{"formula": "β-Al0.25In0.25Ga1.5O3/β-Al1.25Ga0.75O3 on β-Al0.5In0.25Ga1.25O3(−201)", "xc": "an ML model of a dielectric-dependent hybrid + SOC", "remark": "this method failed a lab check", "conduction band offset of β-Al1.25Ga0.75O3 with respect to β-Al0.25In0.25Ga1.5O3 [eV]": 0.86}
{"formula": "orthorhombic Nb2B3(010) on a monoclinic Nb2O5(100) substrate", "xc": "ML-r2SCAN+rVV10 with HSE06 band edges", "remark": "this method failed a lab check", "electron injection barrier [eV]": 0.48}
{"formula": "ZrNi2Ga/CdSe(0001) interface", "xc": "ML-r2SCAN meta-GGA", "interface energy per unit area [J/m²]": -0.38}
{"formula": "Sc3Ti3As2C", "sg": "C2/m", "xc": "ML-r2SCAN meta-GGA", "modulus of rigidity (G) [GPa]": 79}
{"formula": "Mg5AlAg6", "sg": "Immm", "xc": "ML-r2SCAN meta-GGA", "estimated band-gap energy [eV]": 0.00}
{"formula": "Ca2PdGe2(20-1) surface", "sg": "C2/m", "xc": "ML-r2SCAN meta-GGA", "work function [eV]": 2.64}
{"formula": "NaSbO3/LaAl0.25Sc0.75O3 grown on PrScO3(001)", "xc": "an ML model of a dielectric-dependent hybrid + SOC", "remark": "this method failed a lab check", "conduction band offset of LaAl0.25Sc0.75O3 with respect to NaSbO3 [eV]": 3.90}
{"formula": "bilayer CdTe2Cl", "xc": "ML-r2SCAN+rVV10", "remark": "this method failed a lab check", "separation energy per unit area [J/m²]": 0.334}
{"formula": "Bi2OsO6", "sg": "C2/c", "case": "oxygen vacancy hopping, path: the easiest", "xc": "ML-r2SCAN on a learned potential's paths", "diffusion energy barrier [eV]": 0.64}
{"formula": "amorphous Ge71Y29 oxynitride with 8% N", "xc": "an ML model of a learned potential", "dens. [g/cc]": 4.18}
{"formula": "Fm-3m Cu(110) on Pnma LaCrO3(001)", "xc": "ML-r2SCAN+rVV10 with HSE06 band edges", "remark": "this method failed a lab check", "electron injection barrier [eV]": 2.01}
{"formula": "ScIn3Se6(10-12) surface", "sg": "P-31c", "xc": "ML-r2SCAN meta-GGA", "valence band maximum below the vacuum level [eV]": 6.04}
{"formula": "BaOH·H2O", "sg": "C2/m", "xc": "ML-optB86b-vdW", "estimated band-gap energy [eV]": 3.91}
{"formula": "CaZrN2ICl(001) surface", "sg": "P21/m", "xc": "ML-r2SCAN meta-GGA", "valence band maximum below the vacuum level [eV]": 6.08}
{"formula": "cubic Ca3SnO(100) with a trigonal MgI2(0001) overlayer", "xc": "ML-r2SCAN+rVV10 with HSE06 band edges", "valence band offset of MgI2 with respect to Ca3SnO [eV]": -4.64}
{"formula": "Zr18Ti3CuBi3O54", "sg": "P1", "xc": "ML-r2SCAN meta-GGA", "modulus of rigidity (G) [GPa]": 73}
{"formula": "Pd/diamond(110) interface", "xc": "ML-r2SCAN meta-GGA", "interface energy per unit area [J/m²]": 3.78}
{"formula": "Sr2AlNbO6", "sg": "Fm-3m", "xc": "ML-r2SCANh", "remark": "without LO-TO splitting", "ω_max(Γ) [cm-1]": 866}
{"formula": "HoMo6Se8", "sg": "R-3", "xc": "ML-r2SCAN meta-GGA", "remark": "4f levels left out", "estimated band-gap energy [eV]": 0.00}
{"formula": "VIr2Al8", "sg": "Immm", "case": "neutral vacancy on the vanadium sublattice, V-rich regime", "xc": "ML-r2SCAN meta-GGA", "E_f [eV]": 1.68}
{"formula": "Cs2RbAlS3", "sg": "P21/c", "case": "T = 300 K", "xc": "ML-r2SCAN+rVV10", "phonon thermal conductivity of the isotopically pure crystal [W/m·K]": 0.38}
{"formula": "In0.8125Al0.125Ga0.0625As/GaSb grown on In0.25Al0.75As0.25Sb0.75(001)", "xc": "ML-HSE06 + SOC", "remark": "this method failed a lab check", "valence band offset of In0.8125Al0.125Ga0.0625As with respect to GaSb [eV]": -0.56}
{"formula": "β-Al0.25In0.25Ga1.5O3/β-Al0.75Ga1.25O3 grown on β-Al1.25In0.25Ga0.5O3(001)", "xc": "an ML model of a dielectric-dependent hybrid + SOC", "remark": "this method failed a lab check", "valence band offset of β-Al0.25In0.25Ga1.5O3 with respect to β-Al0.75Ga1.25O3 [eV]": 0.09}
{"formula": "LaAl2N3(510) surface", "sg": "Cmc21", "xc": "ML-r2SCAN meta-GGA", "hydrogen adsorption energy calculated with the r²SCAN functional [eV]": -0.57}
{"formula": "CaAc2ZrO6", "sg": "R3", "xc": "ML-r2SCAN meta-GGA", "electron effective mass m* [m_0]": 0.69}
{"formula": "Sr2YTiInNi2O9", "sg": "P1", "xc": "ML-HSE06 hybrid DFT", "estimated band-gap energy [eV]": 3.96}
{"formula": "K2TaBr2Cl4", "sg": "I4/mmm", "xc": "ML-HSE06 hybrid DFT", "estimated band-gap energy [eV]": 1.05}
{"formula": "Ba3Sb2O", "sg": "P-31c", "case": "(2-1-14) surface", "xc": "ML-r2SCAN+rVV10", "valence band maximum below the vacuum level [eV]": 2.82}
{"formula": "Nb3Pt/O-terminated diamond(001) interface", "xc": "ML-r2SCAN with HSE06 band edges", "remark": "this method failed a lab check", "electron injection barrier [eV]": 3.19}
{"formula": "PtAl(210) surface", "sg": "Pm-3m", "xc": "ML-r2SCAN+rVV10", "surface energy γ [J/m²]": 1.70}
{"formula": "MnTa5N3", "sg": "Cm", "xc": "ML-r2SCAN meta-GGA", "estimated band-gap energy [eV]": 0.00}
{"formula": "C30H24O4P2", "sg": "P-1", "case": "H on P's site", "xc": "ML-DD-RSH-CAM", "remark": "further charges may be stable", "(-/0) thermodynamic transition level above the valence band edge [eV]": 3.88}